Q: What does ML-r2SCAN give for MgSe in R3m?
A: The elastic constant C12 is 42 GPa.